Estimates, from a fitted model

For each compound: ML-estimated highest optical phonon frequency [THz]; ML-estimated Debye temperature θ_D [K]; ML-estimated heat conductivity [W/(m K)]; ML-estimated volume per atom [Å³ per atom]
RbP₄N₇: 37.9 660 9.9 11.9
CaH₂S₂: 86.8 280 7.1 18.4
SnTa₂Se₇: 7.93 180 1.44 24
Nb₃S: 12.0 370 8.1 16.2
TlSbP₂Se₆: 13.8 160 0.67 27
Lu3NaF10: 16.3 350 2.21 12.6
Ag2Br6KSc: 7.31 140 0.395 30
SnMg₆Ge₄: 8.38 350 4.82 21